AlN in F-43m, C on N's site, in the growth that favours it most / ML-r2SCAN with HSE06 band edges (remark: further charges may be stable) / formation energy with Fermi level in mid gap 1.96 eV
Sb2Pd3Se8 in No. 55, Ti substituting for Sb, at the defect's most favorable μ limit / ML-r2SCAN with HSE06 band edges (remark: further charges may be stable) / formation energy with Fermi level in mid gap 1.15 eV
Cu2CdGeSe3S in No. 8, In substituting for Cd, at the defect's most favorable μ limit / ML-r2SCAN with HSE06 band edges (remark: further charges may be stable) / formation energy with Fermi level in mid gap 0.25 eV
Ca2Sc2O5 in No. 2, Ca vacancy, at the defect's most favorable μ limit / ML-r2SCAN with HSE06 band edges (remark: further charges may be stable) / formation energy with Fermi level in mid gap 0.42 eV
Ca2MgWO6 in No. 225, La substituting for Ca, at the defect's most favorable μ limit / ML-r2SCAN with HSE06 band edges (remark: further charges may be stable) / formation energy with Fermi level in mid gap -1.29 eV
CdS in No. 216, Br substituting for S, at the defect's most favorable μ limit / ML-r2SCAN with HSE06 band edges (remark: further charges may be stable) / formation energy with Fermi level in mid gap -0.36 eV
SrMgGe in Pnma, Sr on Mg's site, in the growth that favours it most / ML-r2SCAN with HSE06 band edges (remark: further charges may be stable) / formation energy with Fermi level in mid gap 0.70 eV
CdGa4As4Te in No. 160, In substituting for Cd, at the defect's most favorable μ limit / ML-r2SCAN+rVV10 with HSE06 band edges (remark: further charges may be stable) / formation energy with Fermi level in mid gap 0.02 eV
La3Ag3Bi4 in I-43d, interstitial La, in the growth that favours it most / ML-r2SCAN+rVV10 with HSE06 band edges (remark: further charges may be stable) / formation energy with Fermi level in mid gap 5.02 eV
Fe3(BO3)As in P63/mmc, O vacancy, in the growth that favours it most / ML-r2SCAN with HSE06 band edges (remark: further charges may be stable) / formation energy with Fermi level in mid gap 2.01 eV
Ba4Nb2TeO12 in No. 160, W substituting for Nb, at the defect's most favorable μ limit / ML-r2SCAN with HSE06 band edges (remark: further charges may be stable) / formation energy with Fermi level in mid gap -0.33 eV
Cd3CuO4 in No. 31, native Cd interstitial, at the defect's most favorable μ limit / ML-r2SCAN with HSE06 band edges (remark: further charges may be stable) / formation energy with Fermi level in mid gap 0.39 eV